formula & theory & remark & work of separation [J/m²] \\
\hline
TiC(100) [Fm$\bar{3}$m] on top of AgAlS$_2$(101) [I$\bar{4}$2d] & ML-r2SCAN+rVV10 & this method failed a lab check & 0.95 \\
YGe$_3$(001) [Cmcm] on top of Ni$_3$S$_2$(10$\bar{1}$1) [R32] & ML-r2SCAN+rVV10 & this method failed a lab check & 1.62 \\
NbGe$_2$(0001) [P6$_2$22] on top of TaO$_2$(110) [P4$_2$/mnm] & ML-r2SCAN+rVV10 & this method failed a lab check & 1.68 \\
Li(111) [Im$\bar{3}$m] on top of CaTi$_2$O$_4$(001) [Cmcm] & ML-r2SCAN+rVV10 & this method failed a lab check & 1.69 \\
HfS$_2$(0001) [P$\bar{3}$m1] on top of BaSe(100) [Fm$\bar{3}$m] & ML-r2SCAN+rVV10 & this method failed a lab check & 0.34 \\
Pt(100) [Fm$\bar{3}$m] on top of Y$_3$Al$_5$O$_{12}$(100) [Ia$\bar{3}$d] & ML-r2SCAN+rVV10 & this method failed a lab check & 1.47 \\
Fm-3m Cu(100) on I41/amd YVO4(110) & ML-r2SCAN+rVV10 & this method failed a lab check & 0.89 \\
GaF$_3$(10$\bar{1}$4) [R$\bar{3}$c] on top of Cu(100) [Fm$\bar{3}$m], fit 4 & ML-r2SCAN+rVV10 & this method failed a lab check & 1.13 \\
Ta(110) [Im$\bar{3}$m] on top of RbErO$_2$(10$\bar{1}$4) [R$\bar{3}$m] & ML-r2SCAN+rVV10 & this method failed a lab check & 1.23 \\
P21/m TiS3(10-1) on Fm-3m CdO(100) & ML-r2SCAN+rVV10 & this method failed a lab check & 0.53 \\
Hf$_3$Al$_3$C$_5$(0001) [P6$_3$/mmc] on top of Cu(100) [Fm$\bar{3}$m], fit 4 & ML-r2SCAN+rVV10 & this method failed a lab check & 3.02 \\
Ag(111) [Fm$\bar{3}$m] on top of NbPd$_3$(112) [I4/mmm] & ML-r2SCAN+rVV10 & this method failed a lab check & 2.88 \\
I4/mcm BaTe2(101) on P63/mcm Y5Si3(10-10) & ML-r2SCAN+rVV10 & this method failed a lab check & 2.13 \\
La(0001) [P6$_3$/mmc] on top of Ca$_3$SiO(110) [Pnma] & ML-r2SCAN+rVV10 & this method failed a lab check & 1.19 \\
CaSnO$_3$(0001) [R$\bar{3}$] on top of BaMg$_2$Sb$_2$(0001) [P$\bar{3}$m1] & ML-r2SCAN+rVV10 & this method failed a lab check & 1.09 \\
Rb$_2$Se(111) [Fm$\bar{3}$m] on top of RbCaF$_3$(100) [Pm$\bar{3}$m] & ML-r2SCAN+rVV10 & this method failed a lab check & 0.59 \\
HfO$_2$(10$\bar{1}$) [P2$_1$/c] on top of CsAgO(101) [I4/m], fit 3 & ML-r2SCAN+rVV10 & this method failed a lab check & 1.05 \\
CoSi(110) [P2$_1$3] on top of TiC(100) [Fm$\bar{3}$m] & ML-r2SCAN+rVV10 & this method failed a lab check & 2.57 \\
TaN(11$\bar{2}$0) [P$\bar{6}$m2] on top of AgCoTe$_2$(0001) [P6$_3$/mmc] & ML-r2SCAN+rVV10 & this method failed a lab check & 2.04 \\
BiI$_3$(0001) [R$\bar{3}$] on top of Sc$_2$O$_3$(110) [Ia$\bar{3}$] & ML-r2SCAN+rVV10 & this method failed a lab check & 0.31 \\
MoP(0001) [P$\bar{6}$m2] on top of Pd$_2$Ge(11$\bar{2}$1) [P$\bar{6}$2m] & ML-r2SCAN+rVV10 & this method failed a lab check & 4.01 \\
Bi$_4$Se$_3$(0001) [R$\bar{3}$m] on top of MnSb(10$\bar{1}$0) [P6$_3$/mmc], fit 2 & ML-r2SCAN+rVV10 & this method failed a lab check & 0.47 \\
ZnAl$_2$S$_4$(110) [Fd$\bar{3}$m] on top of Ca$_2$GeO$_4$(010) [Pnma] & ML-r2SCAN+rVV10 & this method failed a lab check & 1.11 \\
InN(0001)A [P6$_3$mc] on top of Pd$_4$S(110) [P$\bar{4}$2$_1$c] & ML-r2SCAN+rVV10 & this method failed a lab check & 2.91 \\